Estimates, from a fitted model

For each compound: ML-estimated formation enthalpy [eV/atom]; ML-estimated characteristic Debye temperature [K]; ML-estimated fusion temperature [K]; ML-estimated bulk modulus [GPa]; ML-estimated highest phonon frequency [cm^-1]
La2Zr4O11 -3.82 491 2500 151 750
Na4Si -0.09 272 730 17.8 254
Mn2.0079Co0.0621Cu0.92S4 -0.70 316 1200 80 376
EuCs2C2O6 -2.23 227 1100 35.1 1366
BrKSe4 -0.54 143 580 14.0 269
MnPtCu2 -0.22 285 1400 150 240
AlMn2C -0.20 589 1600 137 652
SiNi2S4 -0.63 388 1300 86 533
LiH2BrS -0.83 224 470 15.6 2146
Ba10Cu5Bi10O29 -1.89 255 1400 65 633
CaAu -0.73 185 1300 52 150
NdPt3O4 -1.45 317 1900 209 602
Sn3Pt5 [Pbam, No. 55] -0.55 228 1400 173 207
Cd0.99Ge0.01O -1.34 343 1600 148 304
TaNi -0.26 287 1800 210 260
Na2Ir2 0.09 236 1300 94 294
Mg0.4Ni0.6Cl2 [P-3m1, No. 164] -1.48 245 970 24.2 384
YIn2 -0.56 230 1500 63 184
HN3 0.43 270 300 9.3 3565
Mg2O3 -2.47 815 1900 146 756
Ce2AgSe3Cl -1.87 212 1500 55 227
Li2Ti3Se7 -1.30 247 1200 48.6 342
Ni3Sn3P2O12 -1.87 388 1300 81 1067
HfAg2Te3 -0.53 147 1200 36.7 179
Tl5I3Cl8 -0.76 109 470 15.3 238
V0.06Nb0.94C0.964 -0.71 775 3500 298 628
La2SiTeO4 [P21/c, No. 14] -3.26 328 2000 97 859
nickel dihydride 0.01 589 900 144 1176
Br3Cu -0.39 134 420 11.6 261
Au59Ti41 -0.42 265 1700 156 249
potassium hexachlororuthenate(IV) -1.48 175 700 16.9 346
NbH4BrO4 [I41/a, No. 88] -1.52 282 610 24.9 3161